Surrogate-model predictions

Within ML-r2SCAN+rVV10, W2C(101) [Pbcn] deposited on NaBr(110) [Fm-3m] (remark: this method failed a lab check: work of separation) is found to have a work of separation of 0.92 J/m².
R3m GeTe(11-20) on C2221 Y3TaO7(100) was studied in ML-r2SCAN+rVV10, where its work of separation equals 0.73 J/m².
MgBr2(0001) [P-3m1] deposited on Ga4GeO8(001) [C2/m] was studied in ML-r2SCAN+rVV10, where its work of separation equals 0.24 J/m².
Within ML-r2SCAN+rVV10, ScB2(11-20) [P6/mmm] deposited on HfW2(100) [Fd-3m] is found to have a work of separation of 5.49 J/m².
Within ML-r2SCAN+rVV10, Pm-3m YbIn(110) on R-3m Sb(0001) is found to have a work of separation of 1.03 J/m².
Within ML-r2SCAN+rVV10, the Na(110)–TaSi2(10−11) interface (remark: this method has passed no lab check, and failed one on pairs that react) is found to have a work of separation of 1.27 J/m².
ZrW2(110) [Fd-3m] deposited on Tb(0001) [P6_3/mmc] was studied in ML-r2SCAN+rVV10, where its work of separation equals 3.79 J/m².
Fm-3m PtIn2(111) on P-3m1 Co2AlSi2(0001) was studied in ML-r2SCAN+rVV10, where its work of separation equals 1.72 J/m².
Within ML-r2SCAN+rVV10, Cmcm ScSi(010) on P6222 TaGe2(10-11) is found to have a work of separation of 2.26 J/m².
Within ML-r2SCAN+rVV10, TiAl3(001) [I4/mmm] deposited on ZrB2(0001) [P6/mmm] is found to have a work of separation of 5.43 J/m².
Within ML-r2SCAN+rVV10, P6/mmm MgB2(0001) on Fm-3m YB12(100) is found to have a work of separation of 4.13 J/m².
Within ML-r2SCAN+rVV10, I41md TaAs(101) on I41/amd Sn(110) is found to have a work of separation of 1.89 J/m².
BaSi2O5(100) [Pnma] deposited on TlSbTe2(0001) [R-3m] was studied in ML-r2SCAN+rVV10, where its work of separation equals 0.63 J/m².
TbHg(100) [Pm-3m] deposited on TaSb2(10-1) [C2/m] was studied in ML-r2SCAN+rVV10, where its work of separation equals 2.48 J/m².
XeF2(101) [I4/mmm] deposited on ZnSnF6(01-12) [R-3] was studied in ML-r2SCAN+rVV10, where its work of separation equals 0.28 J/m².
Within ML-r2SCAN+rVV10, Ru(10-10) [P6_3/mmc] deposited on BaSb2O6(10-12) [P-31m] (remark: this method failed a lab check: work of separation) is found to have a work of separation of 1.89 J/m².
CuZn(110) on IrO2(101) (rutile structure) was studied in ML-r2SCAN+rVV10 (remark: this method has passed no lab check, and failed one on pairs that react), where its work of separation equals 2.54 J/m².
TiIr3(111) [Pm-3m] deposited on ScSe(100) [Fm-3m] was studied in ML-r2SCAN+rVV10, where its work of separation equals 2.49 J/m².
Dy(10-10) [P6_3/mmc] deposited on W(100) [Pm-3n] was studied in ML-r2SCAN+rVV10, where its work of separation equals 3.88 J/m².
Pr2O2S(01-11) [P-3m1] deposited on AlGaN2(010) [Pmc2_1] [wurtzite (10-10)] was studied in ML-r2SCAN+rVV10, where its work of separation equals 1.26 J/m².
Within ML-r2SCAN+rVV10, WSe2(0001) [P6_3/mmc] deposited on PbF2(111) [Fm-3m] is found to have a work of separation of 0.29 J/m².
Ni3Sn4(100) [C2/m] deposited on Sr3Ti2O7(001) [I4/mmm] was studied in ML-r2SCAN+rVV10 (remark: this method failed a lab check: work of separation), where its work of separation equals 1.52 J/m².
Within ML-r2SCAN+rVV10, Ir2P(110) [Fm-3m] deposited on Co2Si(100) [Pnma] is found to have a work of separation of 4.08 J/m².
Within ML-r2SCAN+rVV10, the Cu3Au(111)–Nb-ended NbB2(0001) interface (remark: this method has passed no lab check, and failed one on pairs that react) is found to have a work of separation of 4.14 J/m².